Estimates, from a fitted model

For each compound: ML-estimated bulk modulus [GPa]; ML-estimated heat conductivity [W m⁻¹ K⁻¹]; ML-estimated formation energy [eV/atom]
Si2BS: 53, 44.5, -0.43
P0.184Er0.736Sb0.92O4: 150, 3.10, -2.58
Rb0.0225Cs0.0075MnO2: 150, 10.6, -1.84
PtSe: 100, 11.3, -0.32
Gd4AgPt: 59, 4.04, -0.57
SmGdTe3: 51, 0.85, -1.62
NdPSn: 73, 12.2, -1.13
terbium ruthenate: 200, 3.93, -2.50
NbVSiSn: 150, 12.7, -0.37
Y2ScFe2Ir3Rh8: 200, 14.1, -0.50
FeGe4: 110, 9.6, -0.03
Ga3Pd: 100, 29.8, -0.41
ScP12Ru4: 180, 7.8, -0.65
IrC: 310, 53, 0.21
Sb0.01As1.99S3: 14, 1.77, -0.19
Ba2P: 27, 3.18, -0.95